Approximate values: calculated results with some random noise added.

As for a GaSb0.6875P0.3125/InSb0.125P0.875 heterostructure, coherently strained to (001)-oriented InP, the valence band offset of GaP0.3125Sb0.6875 with respect to InP0.875Sb0.125 with approximate HSE06 with spin–orbit coupling comes out at 0.63 eV.
Approximate PBE0 predicts the (2-/4-) defect level above the top of the valence band for the Si_Hf–Ta_Hf complex in HfZrO4 (HZO) (Pc, long-range-ordered alloy) (remark: some electrons of Si_Hf–Ta_Hf(-2) may be the host's own; some electrons of Si_Hf–Ta_Hf(-4) may be the host's own; Si_Hf–Ta_Hf(-4) may not be converged) to be 5.92 eV.
If approximate r2SCAN is used for the Br impurity in Co at T = 550 K, the resulting E_seg,min is about -1.5 eV.
Within approximate r2SCAN, the segregation energy relative to bulk germanium for Zn in place of Ge or Si at the interface of Ge on Si(001) (0.84×10¹⁴ per cm²) comes to 0.19 eV.
Here the (+/0) defect level above the top of the valence band for the Hf_Si–Si_N complex in beta-silicon nitride is given by approximate PBE0 as 3.4 eV.
Note on the V_Be defect in bromellite (beryllia): (+/0) defect level above the top of the valence band with approximate PBE0 is about 1.4 eV.
With exchange and correlation described by approximate HSE06 with spin–orbit coupling, the conduction band offset of Hg0.625Cd0.375S with respect to MgSe0.75Te0.25 for a MgTe0.25Se0.75/Cd0.375Hg0.625S heterostructure, coherently strained to (001)-oriented GaSb is about -1.93 eV.
The table lists the approximate r2SCAN solute–vacancy binding energy E_b (E_b > 0 for attraction) for migration of the Ge_Ru–V_Ru pair in hcp ruthenium metal as 0.57 eV.
Result for MoSi2 on Ga2AsP(001) (remark: this method failed a lab check: a barrier's change between two contacts on one III–V crystal; this method failed a lab check: a barrier's change between two nitrides or other such compounds on Si or Ge), approximate r2SCAN with HSE06 band edges level, hole injection barrier: about 0.52 eV.
Density functional theory with approximate HSE06 puts the E_bind (Al_La[0] + Y_La[0] -> (Al_La–Y_La)[0], positive = bound) for Al on La's site next to Y on La's site in hexagonal La2O3 (P-3m1) at 0.3 eV.
Density functional theory with approximate r2SCAN+rVV10 with HSE06 band edges puts the valence band offset of WSi2N4 with respect to WSe2 for WSe2 on WSi2N4 (remark: this method failed a lab check: barrier for holes) at -0.51 eV.
Within the approximate r2SCAN approximation, the free energy of solute segregation to grain boundaries for the F impurity in Pt at T = 600 K takes the value about -0.75 eV.
According to approximate r2SCAN (VASP, relaxed), the energy of segregation from the bulk for sample 4 of the contact of amorphous Ti0.33(Si,Ge)0.67 on Si0.5Ge0.5 with Ge replaced by B at plane 5, site 3 (1 Ge and 3 Si neighbours) equals -0.24 eV.
Turning to a β-Ga1.75In0.25O3/β-AlGa0.5In0.5O3 heterostructure, coherently strained to (010)-oriented β-Ga2O3, the approximate dielectric-dependent hybrid with spin–orbit coupling conduction band offset of β-AlIn0.5Ga0.5O3 with respect to β-In0.25Ga1.75O3 amounts to 0.2 eV.
[approximate r2SCAN+rVV10 with HSE06 band edges] The conduction band offset of LaOCl with respect to TeO2 for a LaOCl/TeO2 heterobilayer is 0.9 eV.
According to approximate HSE06, the (2+/0) defect level above the top of the valence band for interstitial O in HfO2 (Pca21) (remark: the host may rearrange around O_i(+2)) equals about 0.59 eV.
Note on a film of R-3m Bi2Te3 (0001) on Pnnm Bi2O2S (110): conduction band offset of Bi2Te3 with respect to Bi2O2S with approximate r2SCAN+rVV10 with HSE06 band edges is -1.24 eV.
As for the W_Hf–Y_Hf complex in HfZrO4 (HZO) (Pc, long-range-ordered alloy) (remark: some electrons of W_Hf–Y_Hf(-4) may be the host's own), the metastable (3-/4-) defect level below the bottom of the conduction band with approximate HSE06 comes out at 0.58 eV.
